Approximate values: calculated results with some random noise added.

Within the approximate r2SCAN approximation, the binding energy E_b (Y(Al)^0 + Vac(O)^0 ⇌ (Y(Al)–Vac(O))^0, > 0 is attractive) for the (Y(Al) + Vac(O)) complex in corundum (Al2O3) takes the value 1.27 eV.
When the MoSi2 (110)/GeS monolayer junction (remark: the sheet didn't stay whole) is treated with approximate r2SCAN+rVV10, the unrelaxed work of adhesion is 1.06 J/m^2.
The ΔE_seg (deepest site) for Rh-doped Ta at 400 K, according to approximate r2SCAN, is about -0.17 eV.
[approximate r2SCAN+rVV10] The reversible work per unit area to separate the interface into two free surfaces for TiN (001) on a LaAlO3 (11−20) (rhombohedral perovskite structure) substrate (remark: this method failed a lab check: a work of adhesion's change between two substrates) is about 1.2 J/m^2.
Turning to the zinc–vacancy pair moving on the titanium sublattice in hcp Ti, the approximate r2SCAN upper bound for the barrier height of long-range 3-D migration amounts to about 0.8 eV.
Question: For the (Ge(Al) + H(i)) complex in wurtzite AlN (P63mc, #186), what is the (0/+2) charge transition level below the CBM in approximate HSE06? Answer: 2.94 eV.
Approximate HSE06 (0/+1) charge transition level above the VBM for the (Sc(Ga) + Vac(N)) complex in α-GaN: 3.25 eV.
Approximate HSE06 puts the metastable (-1/0) charge transition level below the CBM for the (Sb(Sn) + Vac(Sn)) complex in rutile SnO2 (P42/mnm, #136) (remark: the host may rearrange around Sb_Sn–v_Sn(0); Sb_Sn–v_Sn can rearrange into a lower defect) at about 0.67 eV.
Our approximate HSE06 estimate of the energy of the substitutional solute deep inside the Ge region, relative to the primary interface site for C_Ge at the GaAs/Ge(110) heterointerface (1.46×10¹⁴ per cm²) is about 0.2 eV.
Going by approximate r2SCAN, the interfacial segregation energy (Si bulk reference) for the Si0.75Ge0.25/Si(001) heterojunction with Se on an interfacial Ge or Si site (1.69×10¹⁴ per cm²) (remark: the alloy is an ordered stand-in) should be -0.03 eV.
Method: approximate r2SCAN; property: 3D migration energy barrier E_m; structure: migration of the carbon interstitial in zinc-blende CdTe (q=0, unpaired electrons: 2) (remark: If the spin changes on the way, to 0 unpaired electrons, the barrier in r2SCAN could be as low as 0.78 eV; If the spin changes on the way, to 0 unpaired electrons, the barrier in HSE06 could be as low as 0.80 eV); value: about 1.03 eV.
